# Estimates from a network trained on simulations (not first-principles results)

## tetragonal Ga<sub>2</sub>ZnGeN<sub>4</sub> in I-4
ML-DFT (r2SCAN) results
estimated bandgap: 2.06 eV